* In0.125Al0.875As0.25Sb0.75/AlAs0.0625Sb0.9375 on Al0.1875Ga0.8125Sb(001): ML-HSE06 + spin-orbit coupling (remark: this method failed a lab check) ΔEc (second layer relative to the first layer) 0.08 eV
* GaAs/Si0.71875Ge0.15625Sn0.125, pseudomorphic on AlAs0.36P0.64(001): ML-HSE06 + spin-orbit coupling (remark: this method failed a lab check) ΔEc (second layer relative to the first layer) -0.41 eV
* vanadium (V) [#229], dilute W impurity: ML-DFT-r2SCAN impurity solution energy relative to its pure element -0.13 eV
* a-Se-Te-Ge-Sb-As (25 at.% Te, 21 at.% Ge, 7 at.% Sb and 5 at.% As, balance Se): an ML model of a learned potential mass density ρm 4.69 g cm⁻³
* FeMnNb4 [#12]: ML-DFT-r2SCAN shear modulus μ 62 GPa
* monocalcium aluminate-II, temperature: 300: ML-DFT-r2SCAN isotope-pure κph at room temperature, averaged over directions (BTE, r2SCAN) 2.57 W m⁻¹ K⁻¹
* amorphous Si46Al31Cr23 oxynitride with 13% N: ML-r2SCAN+rVV10 (remark: a learned potential made the glass) ΔEf -2.66 eV per atom
* manganese (Mn) [#217], dilute As impurity: ML-DFT-r2SCAN impurity solution energy relative to its pure element -0.68 eV
* MgGdAsO [#129], arsenic-on-oxygen antisite defect (As(O)): ML-DD-RSH-CAM (remark: further charges may be stable) acceptor ionization energy (-1/0) 1.59 eV
* copper (Cu), dilute Pt impurity: ML-DFT-r2SCAN impurity solution energy relative to its pure element -0.59 eV
* Mo2SiAs (0001) surface [#187]: ML-DFT-r2SCAN surface energy 2.32 J m-2
* VAlMgO4 [#91]: ML-r2SCAN+rVV10, averaged at 300 K average effective mass of holes 10.8 m_0